ML-r²SCAN predicts that the interface between crystalline TiTcN₂ and hafnium oxide, with 7 O/nm² at the interface (remark: a learned potential made the glass; this method failed a lab check) has a Φm,eff of 5.57 eV.

ML-HSE06 + SOC predicts that AlP/Hg0.1875Zn0.8125Se on GaAs(001) (remark: this method failed a lab check) has a valence band offset (AlP relative to Hg₀.₁₈₇₅Zn₀.₈₁₂₅Se) of -0.17 eV.

an ML model of a dielectric-dependent hybrid + SOC predicts that the AgTa₀.₇₅Nb₀.₂₅O₃/lanthanum indate heterojunction, pseudomorphic on LaScO₃(001) (remark: this method failed a lab check) has a conduction band offset (LaInO₃ relative to AgTa₀.₇₅Nb₀.₂₅O₃) of 1.51 eV.

ML-r2SCAN+rVV10 predicts that Cl₄TeO₂ (R3̄m, #166) has an E_form of -0.68 eV/atom.

ML-r2SCAN+rVV10 gives amorphous Al₁₇.₃Zr₁₂La₈.₃O₆₂.₄ (remark: a learned potential made the glass) a density (d) of 4.79 g cm⁻³.

an ML model of a dielectric-dependent hybrid + SOC predicts that β-Al1.25In0.5Ga0.25O3/β-Ga2O3 on β-In2O3(−201) (remark: this method failed a lab check) has a valence band offset (β-Al₁.₂₅In₀.₅Ga₀.₂₅O₃ relative to β-Ga₂O₃) of -0.11 eV.

ML-HSE06+D3 predicts that GaGeP (P3̄m1, #164) has a predicted band gap Eg of 0.85 eV.

ML-r²SCAN predicts that LaMgPt (P6̄2m, #189) has an E_form of -0.95 eV/atom.

ML-r2SCAN+rVV10 with HSE06 band edges predicts that a lanthanum monosulfide (100) [Fm3̄m]/aluminum fluoride (101̄1) [R3̄c] Schottky contact (remark: this method failed a lab check) has an electron Schottky barrier of 1.96 eV.

ML-r²SCAN gives Sc₄NiPd₂Ag (R3̄m, #166) an incompressibility of 110 GPa.

ML-DD-RSH-CAM gives a Li dopant on a Mg site in MgSeO₃ (Pnma, #62) (remark: further charges may be stable) an E(−/0) - E_VBM of 1.29 eV.

ML-r2SCAN+rVV10 predicts that amorphous La₂₅.₇Sr₁₇.₉O₅₆.₄ (remark: a learned potential made the glass) has a Young's modulus of 61 GPa.

ML-r²SCAN predicts that SrMo₂(PO₄)₃ (R3̄c, #167) has an incompressibility of 112 GPa.

ML-r²SCAN gives Sm₅Y₂Mg₃Sn₅ (P3m1, #156) an electron-phonon resistivity at 300 K of 69 μΩ cm.

ML-r²SCAN gives a Sr₃FeVN₄(103̄) slab (P2₁/m, #11) a work function Φ of 2.47 eV.

ML-r²SCAN gives Ag₂ZnZr₂F₁₄ (C2/m, #12) a r2SCAN-calculated ε_inf of 3.00.